These calculated values have been blurred a little, so none is exact

| compound | system | functional | remark | charge-conserving binding energy for Ba_Hf(0) + H_i(+1) → Ba_Hf–H_i(+1) [eV] |
|---|---|---|---|---|
| monoclinic HfO2 | nearest-neighbor pair of a H_i interstitial and barium on the hafnium site | approximate HSE06 | the host may rearrange around Ba_Hf–H_i(+1); the host may rearrange around Ba_Hf(0) | 0.37 |